Values estimated by a neural network for materials that may not exist.

## BiTlTe₂S₆ [P2₁, #4]
ML-DFT (r2SCAN) results
electron effective mass: 0.8 electron masses

## Tb₃TeO₉Y [P6₃, #173]
ML-DFT (r2SCAN) results
electron effective mass: 0.7 electron masses

## Mn₄Cu₄Si₂AuS₁₁ [P2/m, #10]
ML-DFT (r2SCAN) results
electron effective mass: 1.4 electron masses

## K₂HfBr₆ (potassium hexabromohafnate) [P2₁/c, #14]
ML-r2SCAN+rVV10 results
electron effective mass: 3 electron masses

## BiH₆MnS₂O₆ [P6₃mc, #186]
ML-r2SCAN+U+rVV10 results
electron effective mass: 3 electron masses

## KRbSe [Pnma, #62]
ML-r2SCAN+rVV10 results
electron effective mass: 0.3 electron masses

## PbTeO₃ (lead tellurite) [P2₁2₁2₁, #19]
ML-DFT (r2SCAN) results
electron effective mass: 1.0 electron masses

## Rb2Ag2NpPo4 [C2/m]
ML-r2SCAN+rVV10 results
electron effective mass: 4 electron masses